Surrogate-model predictions

Pm-3m YZn(100)/I-42d CuInSe2(101) by ML-estimated r²SCAN+rVV10 (remark: this method failed a lab check: work of separation) => separation work 2.69 J/m2
Al-terminated Ti2AlC(0001)–La(111) interface by ML-estimated r²SCAN+rVV10 (remark: this method has passed no lab check, and failed one on pairs that react) => ideal work of separation (W_sep) 2.22 J/m2
Fm-3m LaH2(111)/Fd-3m Ca2Nb2O7(110) by ML-estimated r²SCAN+rVV10 (remark: this method failed a lab check: work of separation) => separation work 1.09 J/m2
P4/mmm BaNb4O6(001)/Fm-3m CdO(100) by ML-estimated r²SCAN+rVV10 (remark: this method failed a lab check: work of separation) => separation work 1.54 J/m2